Throughout this document, values are a machine-learned model's estimates of what the named functional would produce, not calculations or measurements. Some random noise has been added.

When Si containing an extra B atom between lattice sites attached to a dopant-vacancy complex of composition Te4V is treated with surrogate HSE06, the neutral-interstitial binding energy is 0.7 eV.
Here the total neutral-cluster binding energy for the P2Ga2V cluster in germanium is given by surrogate HSE06 as 3.44 eV.
This section concerns Al3Sc(111) deposited over an amount of N equivalent to 1/4 ML on Ta2C(0001) (anti-CdI2 structure) (remark: not checked against measurements), whose relaxed separation work (lower of the values for leaving the impurity on the film or on the substrate) in surrogate r2SCAN is 3.0 J/m2.
Density functional theory with surrogate r2SCAN puts the segregation energy (final minus initial energy as the dopant leaves the semiconductor interior for the best interface site) for Au at an interstitial site at an interface site in the GdSi/Si(110) stack (remark: an idealized interface) at -3.87 eV.
With the surrogate r2SCAN functional, the segregation energy (final minus initial energy as the dopant leaves the semiconductor interior for the best interface site) for an interface between amorphous Ga2O3 and Si(001) containing one Bi atom in place of a host Si atom (remark: an idealized interface; a learned potential made the glass) works out to -0.2 eV.
